ML estimates for known or invented materials (not calculations):

β-Al0.75In0.5Ga0.75O3/β-AlGaO3 heterojunction, strained to β-Ga2O3 (010) by an ML model of a dielectric-dependent hybrid + SOC (remark: this method failed a lab check) => hole barrier from the first layer into the second 0.05 eV